Machine-learning estimates, not calculations

formula, system, functional, binding energy of the pair in charge state -1 [eV]
silicon, substitutional As on the Si site immediately neighbouring Be occupying one Si site, ML-predicted HSE06, 1.12